A fitted model's guesses for possibly hypothetical materials (not first-principles results).

Calculations on KBaEu2MnFe3O10 [Pmm2] with ML-r2SCAN yield a saturation magnetisation μ_0M_s of 0.393 T.